Machine-learning estimates, not calculations

Task: estimate the ML-HSE06 result for a nearest-neighbor pair of substitutional Si on the In sublattice and a N atom occupying a P site in zinc-blende InP.
Answer: binding energy when E_F lies at the conduction band's bottom -0.09 eV

Task: estimate the surrogate HSE06 result for the Sc_Ge-V_O pair in rutile GeO2 [P42/mnm] (remark: shallow levels aren't counted).
Answer: ε(+1/-1) referenced to the valence band edge 2.98 eV